Estimates for ideal, clean interfaces

We ran ML-predicted r²SCAN+rVV10 on CoAl(110) on LaAlO3(10−14) (rhombohedral perovskite structure) (remark: this method failed a lab check: a work of adhesion's change between two substrates) and found that its work of separation is 1.36 J/m². We ran ML-predicted r²SCAN+rVV10 on NbP(103) (I4<sub>1</sub>md)/ZnSe(110) (F-43m) (remark: this method failed a lab check: work of separation) and found that its work of separation is 0.66 J/m². When the Be(0001)–V-terminated V<sub>2</sub>AlC(0001) interface is calculated with ML-predicted r²SCAN+rVV10 (remark: this method has passed no lab check, and failed one on pairs that react), the work of separation is 4.66 J/m². When I4/mmm TiH2(101) on I41/amd CaCrO4(110) is calculated with ML-predicted r²SCAN+rVV10 (remark: this method failed a lab check: work of separation), the work of separation is 1.23 J/m². When CuBS<sub>2</sub>(110) (I-42d)/CaTiSiO<sub>5</sub>(100) (P2<sub>1</sub>/c) is calculated with ML-predicted r²SCAN+rVV10, the work of separation is 0.53 J/m². When the Ca(111)–LiTaO<sub>3</sub>(11−20) interface is calculated with ML-predicted r²SCAN+rVV10 (remark: this method failed a lab check: a work of adhesion's change between two substrates), the work of separation is 1.84 J/m². When Pt(111) (Fm-3m)/Na<sub>3</sub>P(10-10) (P6<sub>3</sub>/mmc) is calculated with ML-predicted r²SCAN+rVV10 (remark: this method failed a lab check: work of separation), the work of separation is 1.91 J/m². When Mo(111) (Im-3m)/MoO<sub>3</sub>(100) (Pnma) is calculated with ML-predicted r²SCAN+rVV10 (remark: this method failed a lab check: work of separation), the work of separation is 2.52 J/m². We ran ML-predicted r²SCAN+rVV10 on YCo<sub>5</sub>(10-10) (P6/mmm)/LaRh(010) (Cmcm) and found that its work of separation is 2.82 J/m². When Nb<sub>21</sub>S<sub>8</sub>(100) (I4/m)/Cs<sub>2</sub>Se<sub>3</sub>(110) (Cmc2<sub>1</sub>) is calculated with ML-predicted r²SCAN+rVV10 (remark: this method failed a lab check: work of separation), the work of separation is 1.59 J/m². We ran ML-predicted r²SCAN+rVV10 on LaAlO<sub>3</sub>(11-20) (R-3c)/MgS(100) (Fm-3m) and found that its work of separation is 0.86 J/m². We ran ML-predicted r²SCAN+rVV10 on NbRu(101) (P4/mmm)/BaNb<sub>4</sub>O<sub>6</sub>(100) (P4/mmm) and found that its work of separation is 3.65 J/m². When P4/mmm MnPt(001) on P63/mmc Al5C3N(0001) is calculated with ML-predicted r²SCAN+rVV10 (remark: this method failed a lab check: work of separation), the work of separation is 1.93 J/m². We ran ML-predicted r²SCAN+rVV10 on BaBiO<sub>3</sub>(10-1) (C2/m)/ZrO<sub>2</sub>(100) (P4<sub>2</sub>/nmc) and found that its work of separation is 1.88 J/m². We ran ML-predicted r²SCAN+rVV10 on Pbcn Mo2C(010) on I4/mcm Zr2Ni(110) and found that its work of separation is 4.7 J/m². When Ta<sub>3</sub>B<sub>2</sub>(100) (P4/mbm)/V<sub>3</sub>S(101) (I-42m) is calculated with ML-predicted r²SCAN+rVV10, the work of separation is 4.58 J/m². When Zr<sub>5</sub>Al<sub>3</sub>C(10-11) (P6<sub>3</sub>/mcm)/BaCu<sub>2</sub>Se<sub>2</sub>(001) (Pnma) is calculated with ML-predicted r²SCAN+rVV10 (remark: this method failed a lab check: work of separation), the work of separation is 3.18 J/m². We ran ML-predicted r²SCAN+rVV10 on P41212 Ti5Si4(001) on P-3m1 Ta2C(10-10) and found that its work of separation is 4.74 J/m². When TaRu(101) (P4/mmm)/PdCu<sub>3</sub>(100) (Pm-3m) is calculated with ML-predicted r²SCAN+rVV10, the work of separation is 4.05 J/m². We ran ML-predicted r²SCAN+rVV10 on TiAl(001) (P4/mmm)/NiMnSb(100) (F-43m) and found that its work of separation is 4.14 J/m². We ran ML-predicted r²SCAN+rVV10 on TaN(10-10) (P-6m2)/ZnTe(100) (F-43m) (remark: this method failed a lab check: work of separation) and found that its work of separation is 0.48 J/m². We ran ML-predicted r²SCAN+rVV10 on Pa(110) (I4/mmm)/CoGa(110) (Pm-3m) and found that its work of separation is 4.04 J/m². When Pm-3m RuAl(110) on Pa-3 PdAs2(100) is calculated with ML-predicted r²SCAN+rVV10, the work of separation is 2.64 J/m². When Ni<sub>2</sub>Si(100) (Pnma)/Cu<sub>6</sub>Sn<sub>5</sub>(001) (C2/c) is calculated with ML-predicted r²SCAN+rVV10, the work of separation is 2.92 J/m². We ran ML-predicted r²SCAN+rVV10 on TbAs(100) (Fm-3m)/Ge(111) (Fd-3m) (remark: this method failed a lab check: work of separation) and found that its work of separation is 1.1 J/m². When NbIr(101) (P4/mmm)/CuBS<sub>2</sub>(110) (I-42d) is calculated with ML-predicted r²SCAN+rVV10 (remark: this method failed a lab check: work of separation), the work of separation is 1.99 J/m². We ran ML-predicted r²SCAN+rVV10 on R-3m PdCoO2(0001) on P63mc CdS(0001)B (remark: this method failed a lab check: work of separation) and found that its work of separation is 2.73 J/m². We ran ML-predicted r²SCAN+rVV10 on Pnnm NiSb2(010) on R-3m KErS2(0001) (remark: this method failed a lab check: work of separation) and found that its work of separation is 0.3 J/m². We ran ML-predicted r²SCAN+rVV10 on Pna21 ZnCl2(110) on F-43m TiCoSb(110) and found that its work of separation is 0.99 J/m². We ran ML-predicted r²SCAN+rVV10 on Pt<sub>3</sub>Ge(101) (I4/mcm)/Ti<sub>2</sub>AlC(0001) (P6<sub>3</sub>/mmc) and found that its work of separation is 5.19 J/m². When NiTe<sub>2</sub>(0001) (P-3m1)/Sb(0001) (R-3m) is calculated with ML-predicted r²SCAN+rVV10, the work of separation is 0.37 J/m². We ran ML-predicted r²SCAN+rVV10 on Ti<sub>3</sub>B<sub>4</sub>(001) (Immm)/TaC(100) (Fm-3m) and found that its work of separation is 4.85 J/m².